Properties predicted by machine learning for real and hypothetical materials.

Formula, Symmetry, Functional, Bulk modulus [GPa]
tetragonal Sr2CuInO3Te, "P4/nmm, No. 129", ML-r2SCAN, 81
Ta20C19, C2/m, ML-r2SCAN, 325